ML-r2SCAN+rVV10 shifted to the HSE06 gap predicts that C14H14ClNO2S (P-1, no. 2) has a direct absorption coefficient at 589 nm of 0.0 per μm.

ML-r2SCAN+rVV10 shifted to the HSE06 gap gives K6La6USe3Br22 (P-1, no. 2) a direct absorption coefficient at 589 nm of 0.0 per μm.

ML-r2SCAN+rVV10 shifted to the HSE06 gap predicts that Na2Np2SnAuSe6 (Ima2) has a direct absorption coefficient at 589 nm of 15.5 per μm.

ML-r2SCAN shifted to the HSE06 gap predicts that Cu(OH)F (P21, no. 4) has a direct absorption coefficient at 589 nm of 0.0 per μm.